# Values estimated by a neural network for materials that may not exist (not calculations)

[ML-r2SCAN] Ca2Mg3H10 in C2/m: bulk modulus B = 46 GPa
[ML-r2SCAN] Zn5CN2 in P1: bulk modulus B = 73 GPa
[ML-r2SCAN] Sc2NbB6 in P6/mmm: bulk modulus B = 226 GPa
[ML-r2SCAN] Sc₃NiSnB₄ in P2₁/c: bulk modulus B = 134 GPa
[ML-r2SCAN] MnRhPd₆ in C2/m: bulk modulus B = 177 GPa
[ML-r2SCAN] Ti₂Fe₂Ru₂GaZn in P-6: bulk modulus B = 172 GPa
[ML-r2SCAN] Er₂Co₂Sn in Cmmm: bulk modulus B = 85 GPa
[ML-r2SCAN] SrFe₄Bi₁₂ in Im-3: bulk modulus B = 51 GPa
[ML-r2SCAN] Ti₄NbIn₂Pt₄Se₄ in P-1: bulk modulus B = 96 GPa
[ML-r2SCAN] BiLaF6 in R-3: bulk modulus B = 9 GPa
[ML-r2SCAN] Ca₂Eu₂Cu₂Ti₂O₁₁ in P4/mmm: bulk modulus B = 148 GPa
[ML-r2SCAN] Cd₂O(SO₄) in C2/m: bulk modulus B = 50 GPa
[ML-r2SCAN] Sc2Pd4GeGa in Amm2: bulk modulus B = 136 GPa
[ML-r2SCAN] CdGaMg in P-62m: bulk modulus B = 53 GPa
[ML-r2SCAN] La₂MnAl₆Cu in P4/mmm: bulk modulus B = 75 GPa
[ML-r2SCAN] Ba₂La₄ReN₂F₂ in R3m: bulk modulus B = 56 GPa
[ML-r2SCAN] AgCrZrS4 in P2/m: bulk modulus B = 50 GPa
[ML-r2SCAN] Li₅Ba₉(BO₃)₇F₂ in P1: bulk modulus B = 69 GPa
[ML-r2SCAN] Dy₂YZnCu₃Ni₂ in Pmmn: bulk modulus B = 93 GPa
[ML-r²SCAN+U] Ba₂Mn₂MoW₃O₁₆ in P-3: bulk modulus B = 63 GPa
[ML-r²SCAN+rVV10] Ca₂GaGeSb in P2₁/m: bulk modulus B = 38 GPa
[ML-r2SCAN] Sc₅Ta₂Al₅ in I-43m: bulk modulus B = 96 GPa
[ML-r2SCAN] CaAl₂SiAg in I4mm: bulk modulus B = 77 GPa
[ML-r2SCAN] GdLuCu₂O₂S₂ in P4mm: bulk modulus B = 99 GPa
[ML-r2SCAN] Sc5Ti5Zn3Pd2Pt5 in Cmmm: bulk modulus B = 141 GPa
[ML-r2SCAN] Ti₄TaNb₂ in P-1: bulk modulus B = 134 GPa
[ML-r²SCAN+rVV10] Mn₅GaSe₅ in C2/m: bulk modulus B = 54 GPa
[ML-r²SCAN+rVV10] CoRuTe₂ in P-4m2: bulk modulus B = 35 GPa
[ML-r²SCAN+U] ZrRuO₄ in P2₁/c: bulk modulus B = 216 GPa
[ML-r2SCAN] YZn₂Ga₄Ag in P-1: bulk modulus B = 76 GPa
[ML-r2SCAN] Sn₃SbN₄ in Cmmm: bulk modulus B = 147 GPa
[ML-r2SCAN] KY₂(HPO₄)(PO₄) in P-1: bulk modulus B = 75 GPa